Estimated by a model fitted to DFT

compound & space group & case & theory & remark & result \\
\hline
monoclinic ZrO2 & - & C substituting for O beside Ba replacing a Zr atom & ML-HSE06 & - & binding energy for all-neutral constituents 4.71 eV \\
β-Ga2O3 & C2/m & rhenium atom occupying a gallium site next to interstitial hydrogen & ML-HSE06 & shallow levels aren't counted & +2/+1 level, VBM-referenced 3.06 eV \\
zinc-blende ZnTe & - & Mg_Zn substitution next to a Na_Zn substitution & ML-HSE06 & - & binding energy at E_F = the conduction band's bottom 0.02 eV \\
hexagonal La2O3 & P-3m1 & complex of one Cr atom in an interstitial position and Be on the La sublattice at nearest-neighbour separation & ML-HSE06 & - & binding energy with pair and constituents neutral 3.85 eV \\
monoclinic HfO2 & - & In on Hf's site next to Si on O's site & estimated HSE06 & - & binding energy at E_F = mid-gap 1.47 eV \\
C & Fd-3m & P substituting for C adjacent to an extra H atom between lattice sites & ML-estimated HSE06 & - & defect-pair binding energy for P_C(+1) + H_i(0) → P_C–H_i(+1) -0.22 eV \\
SiC & F-43m & N_Si + V_Si complex carrying total charge 0, 3C & ML-HSE06 & - & migration barrier 6.7 eV \\
wurtzite GaN & P63mc & Li_i defect in the first coordination shell of Sr occupying one Ga site & estimated HSE06 & - & binding energy with pair and constituents neutral 3.22 eV \\
Sc2O3 & Ia-3 & vanadium migration by the interstitial mechanism, bixbyite, charge +5 & ML-predicted r²SCAN & - & migration barrier 1.99 eV \\
anatase (TiO2) & - & Al_Ti-C_Ti pair & ML-HSE06 & - & binding energy associated with Al_Ti(+1) + C_Ti(+1) → Al_Ti–C_Ti(+2) 0.79 eV \\
B4 ZnO & - & Ge on the Zn site next to a Cl_i interstitial & estimated HSE06 & - & neutral-state association energy 0.5 eV \\
bixbyite In2O3 & - & O vacancy paired with interstitial Li & surrogate HSE06 & - & energy lowering upon pairing, v_O(+1) + Li_i(+1) + e⁻ → v_O–Li_i(+1) -0.02 eV \\
CdTe & F-43m & F_Te-V_Te pair in the +1 charge state, zinc-blende & ML-predicted HSE06 & - & rate-limiting migration barrier 1.68 eV \\
LiTaO3 & R3c & interstitial B atoms [-1], rhombohedral & ML-estimated r2SCAN & - & activation energy for migration 1.36 eV \\
zinc-blende GaP & - & complex of Mg substituting for Ga and interstitial Cu & surrogate HSE06 & - & energy gain upon Mg_Ga(-1) + Cu_i(+1) → Mg_Ga–Cu_i(0) 0.61 eV \\
zinc-blende ZnS & F-43m & Na on Zn's site next to P on S's site & estimated HSE06 & - & complex binding energy with E_F at mid-gap -0.63 eV \\